Estimates, from a fitted model

ML-estimated Debye temperature [kelvins]
CMo2Si2Sm: 413
Li3BiO4: 415
CoV4Se8: 260
GeRhSb [P21/c]: 347
Mo3As7 (molybdenum arsenide): 411
PtSb3: 243
K3Mo4Nb4O22 (potassium molybdenum niobium oxide): 330
Mn2Ge (manganese germanide): 360